Estimates, from a fitted model

Columns: ML-estimated bandgap [electron volts]; ML-estimated Debye temperature [kelvin]; ML-estimated highest zone-center phonon frequency [cm⁻¹]; ML-estimated formation energy [eV/at.]
InSc(FeO3)2 | 1.93, 536, 673, -2.30
PbLaO₂Br | 3.50, 207, 495, -2.49
Mg12Si17(Co4O29)2 | 3.77, 705, 1044, -2.82
CsLi₂Sb | 1.40, 192, 354, -0.64
Cs₃Sb₂Br₆.₆I₂.₄ | 2.30, 123, 197, -1.21
AgZn₂GaTe₄ | 1.46, 204, 206, -0.44
Ta3CrO8 [P21/c] | 1.20, 429, 842, -2.89
YbBr2.88I0.12 | 3.23, 131, 200, -2.03
Zr₃Cu₆Se₂S₇ | 1.22, 250, 358, -1.01
Cs19HgLaMn3Se15 | 2.36, 122, 217, -1.32
Sr₂YAlTe₅ | 1.57, 190, 311, -1.48
Ca₃InClS₄ | 3.24, 294, 382, -1.99
SrNdAgS3 [Pnma] | 2.54, 263, 270, -1.84
CsLaMg₂Cd₉Te₁₃ | 1.70, 154, 250, -0.74
MnPTe₃ | 1.33, 161, 436, -0.26
PbGaO₂Br | 3.41, 210, 710, -1.59